Provenance: each value below was estimated by a machine-learned model emulating the named method, and none was calculated or measured. Some random noise has been added.

ML-predicted hybrid DFT (HSE06) puts the binding energy (positive if they attract) (between neutral defects) for interstitial S next to interstitial Zr in diamond-cubic Ge (Fd-3m) at 1.4 eV.
If ML-predicted hybrid DFT (HSE06) is used for the P-P pair (P_O–P_O) in rutile GeO2, the resulting binding energy of the complex (neutral defects, positive = bound) is 1.0 eV.
What does ML-predicted hybrid DFT (HSE06) give for the binding energy (positive if they attract) (between neutral defects) of the gold-chromium pair (Au_i–Cr_i) in rutile stannic oxide? 1.6 eV.
At the ML-predicted hybrid DFT (HSE06) level, the complex binding energy for neutral pair from neutral constituents (> 0 is attractive) for Br on C's site next to interstitial Na in C (Fd-3m) is 1.0 eV.
If ML-predicted hybrid DFT (HSE06) is used for the complex formed by Bi on the Sn site and Cl in an interstitial position in cassiterite (SnO<sub>2</sub>), the resulting E<sub>b</sub> (> 0 is attractive) for neutral pair from neutral constituents is about 1.7 eV.
Property: binding energy (positive if they attract) (between neutral defects); system: a vacancy of Ti next to Co on Ti's site in anatase TiO2 (I41/amd); ML-predicted hybrid DFT (HSE06) value: about -0.66 eV.
For one Cl atom in an interstitial position added to a dopant-vacancy complex of composition C3V in diamond cubic Si (Fd-3m) (remark: all defects neutral), the ML-predicted hybrid DFT (HSE06) interstitial trapping energy is 5.3 eV.
Entry for Co at an interstitial site at an interface site in the La₂O₃/Si(100) stack (remark: an idealized interface; a learned potential made the glass): ML-predicted DFT (r2SCAN) segregation energy = 0.01 eV.
Based on ML-predicted DFT (r2SCAN), the bulk-to-interface segregation energy for the Be-on-Si substitution at an interface site in the Ca (fcc)/Si(110) stack (remark: an idealized interface) is estimated at about -1.52 eV.
The ML-predicted DFT (r2SCAN) work of separation (relaxed, with the impurity staying on whichever surface gives the lower energy) for Re(0001) deposited over Cl at a coverage of 0.47 ML on NbN(001) (remark: not checked against measurements) is 0.27 J m-2.
For the sequential binding energy (energy with which the preformed neutral cluster holds one further neutral interstitial) for the Al interstitial trapped by the SV complex in diamond-cubic germanium (Fd-3m, no. 227), the ML-predicted hybrid DFT (HSE06) value is about 5.0 eV.
ML-predicted r2SCAN+rVV10 | Cu(001) bonded to TiO2-terminated BaTiO₃(001) with H at 10.1 atoms per nm² in between (remark: this method failed a lab check: a work of adhesion's change between two substrates) | interfacial work of separation | 1.05 J m-2
ML-predicted hybrid DFT (HSE06) puts the binding energy E_b (positive if bound) for neutral defects for Bi on the O site complexed with interstitial vanadium in rhombohedral perovskite lanthanum aluminium oxide at 3.78 eV.
For a complex of a Zr interstitial and a vanadium-for-Zn substitution in zinc-blende ZnTe, ML-predicted hybrid DFT (HSE06) gives the pair binding energy (neutral defects, energy released on pairing) as 1.7 eV.
